Estimates, from a fitted model

For each compound: ML-estimated band gap [eV]; ML-estimated static dielectric constant; ML-estimated rigidity [gigapascals]; ML-estimated Debye temperature [K]
Cu5 La6 O16 Si1: 1.97, 21.9, 55, 400
AlOF: 9.91, 7.0, 110, 830
Al0.24Ga0.76P (aluminum gallium phosphide): 2.34, 10.8, 53, 450
Cu2 Ge1 Mg1 O12: 2.35, 5.6, 21, 350
CsMgAs [F-43m]: 1.25, 11.5, 16, 210
Br7 Cr1 Si1: 2.08, 4.89, 6.6, 140
RbHoPdO3 (rubidium holmium palladium oxide): 1.75, 11.2, 49, 340
SrHfV2O8 (strontium hafnium vanadium oxide): 2.99, 12.3, 37, 370
Gd0.16Nd0.84VO4 (gadolinium neodymium vanadium oxide): 3.56, 12.0, 44, 390
Cl1 Ge1 H1 [P4/nmm, no. 129]: 4.21, 6.9, 6.0, 170
Mg5.6Ag1.4Si2H6O14: 3.39, 8.1, 53, 570
GdYS3 (gadolinium yttrium sulfide): 2.17, 19.6, 36, 290
BeAs2 (beryllium arsenide): 1.22, 11.8, 49, 420
Ba3Er0.38Bi0.62RhO6: 1.82, 18.8, 42, 290
MgAg2Sn0.6Ge0.4Se4: 1.63, 9.5, 14, 180
CsVAsS6: 1.61, 9.3, 9, 190